A fitted model's guesses for possibly hypothetical materials (not simulated directly):

With ML-r²SCAN, we obtain for Sn2F9 (I-43m) a crystal density of 3.8 g/cm^3.
Calculations on ZnAl2GeSb4 (P2221) with ML-r2SCAN+rVV10 yield a crystal density of 4.9 g/cm^3.